Ra$_{4}$As$_{2}$O [I4/mmm, #139], As–Ra exchange defect, charge: 0 / ML-r2SCAN+rVV10 / energy required to interchange two atoms on nearby lattice sites: 5.60 eV
Pt$_{2}$Ge$_{3}$ [P-3m1, #164], Ge–Pt exchange defect, charge: 0 / ML-r²SCAN / energy required to interchange two atoms on nearby lattice sites: 1.50 eV